Surrogate-model predictions

According to ML-estimated DFT-r2SCAN, Sr migration by the interstitial mechanism in Al2O3 (C2/m) (θ-phase, charge +2) has a migration barrier of 1.09 eV.